amorphous La0.73Si0.23Y0.04O1.615 was studied in ML-DFT-r2SCAN (remark: a learned potential made the glass), where its formation energy per atom equals -3.47 eV per atom.
amorphous Y0.57Si0.31Sr0.12O1.595 was studied in ML-DFT-r2SCAN (remark: a learned potential made the glass), where its formation energy per atom equals -3.47 eV per atom.
Within ML-DFT-r2SCAN, amorphous As90Al7Mg3 oxide (remark: a learned potential made the glass) is found to have a formation energy per atom of -1.91 eV per atom.
amorphous Si0.46Ta0.37Ti0.17O2.185 was studied in ML-DFT-r2SCAN (remark: a learned potential made the glass), where its formation energy per atom equals -2.93 eV per atom.